Surrogate-model predictions

zinc-blende gallium arsenide, S–N defect pair (S_As–N_i) | ML-hybrid DFT (HSE06) | Eb (positive if bound) for S_As^+1 + N_i^-1 ⇌ (S_As–N_i)^0: 0.88 eV
monoclinic hafnium oxide, vacancy–O defect pair (V_Hf–O_i) | ML-hybrid DFT (HSE06) | Eb (positive if bound) for V_Hf^0 + O_i^+1 ⇌ (V_Hf–O_i)^+1: 2.09 eV
cubic Y2O3 in Ia-3, Mg on Y's site next to interstitial Co | ML-hybrid DFT (HSE06) | Eb (positive if bound) for Mg_Y^-1 + Co_i^+1 ⇌ (Mg_Y–Co_i)^0: 0.73 eV
alpha-quartz silica, Y–H defect pair (Y_Si–H_i) | surrogate hybrid DFT (HSE06) | Eb (positive if bound) for Y_Si^-1 + H_i^-1 ⇌ (Y_Si–H_i)^-2: -0.48 eV
wurtzite gallium nitride in No. 186, Hf–O defect pair (Hf_Ga–O_i) | ML-predicted hybrid DFT (HSE06) | Eb (positive if bound) for neutral pair from neutral constituents: 1.28 eV
fluorite calcium fluoride, Ge–O defect pair (Ge_Ca–O_i) | ML-hybrid DFT (HSE06) | Eb (positive if bound) for Ge_Ca^+2 + O_i^-1 ⇌ (Ge_Ca–O_i)^+1: 1.7 eV
rock-salt magnesium oxide, Sc at the Mg position adjacent to the vanadium interstitial | estimated hybrid DFT (HSE06) | Eb (positive if bound) for Fermi level at the conduction band minimum: 1.2 eV
zinc-blende SiGe, Sn–Na defect pair (Sn_Ge–Na_i), an ordered alloy | ML-predicted hybrid DFT (HSE06) | Eb (positive if bound) for Sn_Ge^0 + Na_i^+1 ⇌ (Sn_Ge–Na_i)^+1: 0.11 eV
zircon-type hafnium silicate, F–Sn defect pair (F_O–Sn_Hf) | estimated hybrid DFT (HSE06) | Eb (positive if bound) for F_O^+1 + Sn_Hf^-2 ⇌ (F_O–Sn_Hf)^-1: 1.75 eV
anatase titanium dioxide, Be–Mg defect pair (Be_Ti–Mg_Ti) | surrogate hybrid DFT (HSE06) | Eb (positive if bound) for neutral pair from neutral constituents: 1.1 eV
bixbyite indium oxide, Ag–W defect pair (Ag_In–W_In) | ML-estimated hybrid DFT (HSE06) | Eb (positive if bound) for Ag_In^0 + W_In^+3 ⇌ (Ag_In–W_In)^+3: 0.48 eV
4H-silicon carbide, Ta–vacancy defect pair (Ta_C–V_C) | ML-hybrid DFT (HSE06) | Eb (positive if bound) for Ta_C^+1 + V_C^-1 ⇌ (Ta_C–V_C)^0: 2.97 eV
cuprite cuprous oxide, Ca–Na defect pair (Ca_Cu–Na_Cu) | surrogate hybrid DFT (HSE06) | Eb (positive if bound) for Ca_Cu^-1 + Na_Cu^0 ⇌ (Ca_Cu–Na_Cu)^-1: 0.07 eV
zinc-blende indium phosphide, Ag–O defect pair (Ag_In–O_P) | ML-estimated hybrid DFT (HSE06) | Eb (positive if bound) for Ag_In^-2 + O_P^+1 ⇌ (Ag_In–O_P)^-1: 1.26 eV
c-boron nitride, Hf–Ti defect pair (Hf_B–Ti_B) | surrogate hybrid DFT (HSE06) | Eb (positive if bound) for neutral pair from neutral constituents: 1.69 eV
sinoite (disilicon dinitride oxide), B–Ge defect pair (B_Si–Ge_Si) | ML-predicted hybrid DFT (HSE06) | Eb (positive if bound) for B_Si^-1 + Ge_Si^-2 ⇌ (B_Si–Ge_Si)^-3: -0.83 eV